Machine-learning estimates, not calculations

Formula & Space group & Case & Functional & Remark & Result \\
\hline
sapphire (Al$_2$O$_3$) & - & pair made of a substitutional Na impurity at the Al site and a substitutional P impurity at the Al site & ML-predicted HSE06 hybrid DFT & shallow levels aren't counted & transition level above valence band (+2/+1) 0.6 eV \\
hexagonal La$_2$O$_3$ & - & migration of the Br interstitial, triply positive & ML-r2SCAN meta-GGA & - & migration barrier 1.62 eV \\
monoclinic O$_2$Zr & P2$_1$/c, No. 14 & pair made of a substitutional Ag impurity at the Zr site and a substitutional N impurity at the O site & estimated HSE06 hybrid DFT & shallow levels aren't counted & transition level above valence band (+3/+2) 0.98 eV \\
HfO2 & Pca21 & La on Hf's site next to a vacancy of Hf & surrogate HSE06 hybrid DFT & shallow levels aren't counted & transition level above valence band (-1/-2) 1.97 eV \\
cuprite Cu$_2$O & - & migration of the Hf interstitial, net charge +4 & ML-r2SCAN meta-GGA & - & migration barrier 1.19 eV \\
4H-CSi & - & pair made of a substitutional S impurity at the C site and a substitutional Te impurity at the Si site & surrogate HSE06 hybrid DFT & - & binding energy (positive if they attract) (between neutral defects) 1.12 eV \\
zinc-blende InP & F-43m & Mg on In's site next to interstitial P & ML-predicted HSE06 hybrid DFT & shallow levels aren't counted & transition level below conduction band (+2/0) 0.74 eV \\
MgO & Fm-3m & B on Mg's site next to Sn on Mg's site & ML-estimated HSE06 hybrid DFT & - & binding energy (positive if they attract) (between neutral defects) 1.67 eV \\
InGaZnO4 & P2/m & Si on Ga's site next to a vacancy of In, an ordered alloy & surrogate HSE06 hybrid DFT & shallow levels aren't counted & transition level above valence band (+2/+1) 0.03 eV \\
rhombohedral AlLaO$_3$ & R-3c, No. 167 & pair made of a substitutional Ca impurity at the La site and Cu at an interstitial site & ML-predicted HSE06 hybrid DFT & shallow levels aren't counted & transition level above valence band (+1/0) 2.59 eV \\
cubic BN & - & pair made of a substitutional Hf impurity at the B site and a substitutional P impurity at the B site & ML-predicted HSE06 hybrid DFT & - & binding energy (positive if they attract) (Hf_B(+1) + P_B(0) → Hf_B–P_B(+1)) 1.08 eV \\
Ge & - & migration of the Re interstitial, singly negative & ML-HSE06 hybrid DFT & - & migration barrier 1.06 eV \\
bixbyite O$_3$Y$_2$ & - & vacancy-assisted diffusion of substitutional As on Y sites, singly negative & surrogate r2SCAN meta-GGA & - & migration barrier 2.82 eV \\
rock-salt CTi & - & vacancy-assisted diffusion of substitutional Sn on C sites & ML-r2SCAN meta-GGA & - & migration barrier 5.38 eV \\
Si & - & pair made of Cr at an interstitial site and N at an interstitial site & ML-HSE06 hybrid DFT & - & binding energy (positive if they attract) (between neutral defects) 2.17 eV \\
alpha-quartz SiO2 & P3221 & I on O's site next to interstitial H & estimated HSE06 hybrid DFT & shallow levels aren't counted & transition level above valence band (+2/0) 3.57 eV \\
rutile (O$_2$Ti) & - & pair made of a substitutional B impurity at the Ti site and a substitutional C impurity at the Ti site & ML-HSE06 hybrid DFT & shallow levels aren't counted & transition level above valence band (+3/+1) 0.48 eV \\